CaRuCu (Imma) by ML-r²SCAN -> 450 nm reflectance 58 %
tetragonal P2Pd7Te (#139) by ML-r²SCAN -> 450 nm reflectance 43 %